Estimates for ideal, clean interfaces

We ran ML-predicted r2SCAN+rVV10 on a hexagonal Hf (10-11)/tetragonal YPO4 (110) junction (remark: this method failed a lab check: work of separation) and found that its work of separation is 1.6 J/m².
We ran ML-predicted r2SCAN+rVV10 on the Ru (0001)–Mo2C (110) interface (remark: this method has passed no lab check, and failed one on pairs that react) and found that its work of separation is 4.56 J/m².